Estimates, from a fitted model

Each compound, then its ML-estimated thermal conductivity k [W/m·K]
CeCr₄P₁₂: 6.2
Cl₁₀Cr₂Ti: 1.2
NaIrS₂ [R3̄m, #166]: 5.8
As2Ta3S6: 3.5
Mn₀.₆₂Co₀.₃₈Sb₂O₄: 1.9
BI: 5.3
Sb₂As₃H₃O₉: 1.6
CrAs₂ (chromium diarsenide): 6.4
Ag₃Te₄F: 8
Cd0.71Be0.29Te: 1.9
Zn₀.₉Mg₀.₁S [P6₃mc, #186]: 6.3
Zr₆SnBi₂: 7.0
LiY₀.₉₉Er₀.₀₁F₄: 5.6
NaGaS₂: 3.5
Y₀.₉₂Cr₁.₀₈Ge₂O₇ [C2/m, #12]: 4.4
Br₂Cd₀.₀₃Hg₀.₉₇: 0.50
TlTbSe2: 1.1
MgSiN₂Yb₀.₀₁₈₈Mn₀.₀₀₁₂O₀.₀₃ [Pna2₁, #33]: 19
BaLa₂Se₄: 1.1
CaCr₂S₄: 2.9
MgSiN2Yb0.017Lu0.003O0.03: 18
Cd₀.₉₆Be₀.₀₄Te: 2.8
Mn₃GeSeS₆: 1.9
TlCoO₂: 7.2